Predictions of a model fitted to DFT (not calculations).

Formula  Space group  Case  Method  Result
NaV3O8  P-3m1  -  ML-DFT-r2SCAN  me* in the ab plane 1.03 mₑ
HfTi3W2Al2  P4mm, No. 99  -  ML-DFT-r2SCAN  binding energy per atom relative to free atoms (SOC included) 5.51 eV/atom
Ca2Al3CuNiO8  P21, No. 4  300 K  ML-DFT-r2SCAN  coherences' conductivity κC as a percentage of total lattice thermal conductivity 30.0
BaSr2ZnIn  I4mm, No. 107  -  ML-DFT-r2SCAN  stiffness matrix element C11 38 GPa
Sr2Pt2Si  C2/c, No. 15  -  ML-DFT-r2SCAN  imaginary part of the relative permittivity at 633 nm 15.3
SrCo2SiP  I4mm, No. 107  -  ML-DFT-r2SCAN  bulk modulus B 78 GPa
interface of In0.25Ga0.75Sb with GaAs0.5Sb0.5 on In0.375Ga0.625Sb(110)  -  -  ML-HSE06 + spin-orbit coupling  estimated energy gap of GaAs0.5Sb0.5 0.151 eV
Sn2Se3O  P212121, No. 19  -  ML-DFT-r2SCAN  vibrational contribution to the free energy at 298 K -28 meV atom⁻¹